Bi3 O7 V1 in C2221; ML-r2SCAN; high-frequency dielectric constant ε∞ (r2SCAN): 8.0
C16H18BrNO2 in C2; ML-r2SCAN; high-frequency relative permittivity: 2.75
double perovskite strontium nickel molybdate in I4/m; ML-r2SCAN+U and HSE06; high-frequency relative permittivity: 4.72
As1 Ga2 S4 in P4/nnc; ML-r2SCANh; high-frequency relative permittivity: 6.46